Values estimated by a neural network (not calculations):

tetragonal YB4(100) deposited on cubic GaN(110) was studied in ML-r2SCAN+rVV10 (remark: this method failed a lab check), where its work of separation equals 2.32 J/m². monoclinic Hf3O3N2 (space group C2/m, #12) was studied in ML-HSE, where its energy of formation equals -2.80 eV per atom. Within ML-r2SCANh, orthorhombic ScInF4 (space group Cmcm, #63) is found to have a static permittivity of 19.2. Within ML-DD-RSH-CAM, substitutional Li on the Ca site (LiCa) in olivine-type Ca2SiSe4 (remark: further charges may be stable) is found to have a transition level above valence band (0/-1) of 0.96 eV. Within ML-r²SCAN, the (112) surface of triclinic Mn4O7 (space group P-1, #2) is found to have an ionization potential of 6.29 eV. Within ML-r2SCAN with HSE06 band edges, O vacancy in In2W3O12 (space group Pbcn) (remark: further charges may be stable) is found to have a transition level above valence band (+1/0) of 3.20 eV. The (10-10) surface of hexagonal Ca3Sb2Co (space group P-62m, #189) was studied in ML-r²SCAN, where its surface energy equals 0.71 J/m². CaGaCH (space group P3m1) was studied in ML-HSE06 with spin-orbit coupling where it matters, over all directions, where its mean electron mass equals 0.41 electron masses.